A fitted model's guesses for real and hypothetical materials

Crystal  Functional  Remark  Formation energy [eV atom⁻¹]
Co70Ta17P13 metallic glass  ML-r2SCAN  a learned potential made the glass  -0.11
amorphous Sb31Se40Te29  ML-r²SCAN+rVV10  a learned potential made the glass  -0.08
a-Si0.68B0.27Lu0.05O1.205N0.423  ML-r²SCAN+rVV10  a learned potential made the glass  -2.34
a-(SiO2)0.742(La2O3)0.258  ML-r²SCAN+rVV10  a learned potential made the glass  -3.35
a-Si16B58N7H19 (at.%, 2.226 g/cc)  ML-r²SCAN+rVV10  a learned potential made the glass  0.04
amorphous Si50Mg44B6 oxide  ML-r²SCAN+rVV10  a learned potential made the glass  -2.96
a-(Ta2O5)0.623(Al2O3)0.142(Nb2O5)0.123(HfO2)0.113  ML-r²SCAN+rVV10  a learned potential made the glass  -3.06
a-Si70C7N23 (at.%, 2.537 g/cc)  ML-r²SCAN+rVV10  a learned potential made the glass  -0.20
a-(SiO2)0.87(La2O3)0.085(Al2O3)0.045  ML-r²SCAN+rVV10  a learned potential made the glass  -3.11
a-Ga20Te44S36  ML-r²SCAN+rVV10  a learned potential made the glass  -0.28
a-Ga22Si5Te38Se35  ML-r²SCAN+rVV10  a learned potential made the glass  -0.28
amorphous Si59La21Hf20 oxide  ML-r²SCAN+rVV10  a learned potential made the glass  -3.30
a-Mo56Si23O21 (2.788 g/cc)  ML-r²SCAN+rVV10  a learned potential made the glass  -0.33
a-Si0.7B0.24Zr0.06O1.742N0.092  ML-r²SCAN+rVV10  a learned potential made the glass  -2.79
a-Ge30Se34S36  ML-r²SCAN+rVV10  a learned potential made the glass  -0.21
a-(ZnO)0.84(WO3)0.12(GeO2)0.04  ML-r²SCAN+rVV10  a learned potential made the glass  -1.72
a-Si0.85Sc0.15O1.283N0.428  ML-r²SCAN+rVV10  a learned potential made the glass  -2.53
a-(HfO2)0.68(ZrO2)0.16(SiO2)0.16  ML-r²SCAN+rVV10  a learned potential made the glass  -3.59
a-Ge7Te73S20  ML-r²SCAN+rVV10  a learned potential made the glass  0.07
a-(SiO2)0.35(BaO)0.339(ZrO2)0.219(La2O3)0.093  ML-r²SCAN+rVV10  a learned potential made the glass  -3.39
amorphous Sb6Te53Se41  ML-r²SCAN+rVV10  a learned potential made the glass  0.08
amorphous Ta56Co44 oxide  ML-r²SCAN+rVV10  a learned potential made the glass  -2.63
a-Ge38Te50Se12  ML-r²SCAN+rVV10  a learned potential made the glass  0.02
a-Ta49As12Te39  ML-r²SCAN+rVV10  a learned potential made the glass  -0.20